Machine-learning estimates for materials that may not exist:

According to ML-DFT-r2SCAN, Tl3Al13O21 (Cm) has a CB1–CB2 separation of 0.22 eV. According to ML-DFT-r2SCAN, Ca5NbV3BO15 (P21) has a CB1–CB2 separation of 0.02 eV. At the ML-DFT-r2SCAN level, Ba3CaTe2O10 (P1) shows a CB1–CB2 separation of 1.17 eV. According to ML-r2SCAN+rVV10, N18H30Cl2O2P2PtBi2 (P-1) has a CB1–CB2 separation of 0.25 eV. According to ML-DFT-r2SCAN, Ba3Hf4Nb4O21 (C2/c) has a CB1–CB2 separation of 0.02 eV. According to ML-DFT-r2SCAN, SrGeN2 (Cmce) has a CB1–CB2 separation of 0.99 eV. According to ML-r2SCAN+rVV10, Li2HfBr6 (R-3) has a CB1–CB2 separation of 0.02 eV. According to ML-DFT-r2SCAN, LiLaNiSn (F-43m) has a CB1–CB2 separation of 1.44 eV. According to ML-DFT-r2SCAN, GaTaO4 (Pnc2) has a CB1–CB2 separation of 0.34 eV. According to ML-r2SCAN+rVV10, RaSc2Te4 (I422) has a CB1–CB2 separation of 0.17 eV. At the ML-DFT-r2SCAN level, Na2Li3Al10H5O20 (C2/c) shows a CB1–CB2 separation of 0.68 eV. At the ML-DFT-r2SCAN level, Ce2Ti2Ag10O13 (P2/c) shows a CB1–CB2 separation of 0.03 eV.